Co3Si3Ni10Rh5 (Pban) was studied in ML-DFT-r2SCAN, where its plasma energy ħω_p equals 3.25 eV. Be14GaBi (Amm2) was studied in ML-DFT-r2SCAN, where its plasma energy ħω_p equals 5.35 eV.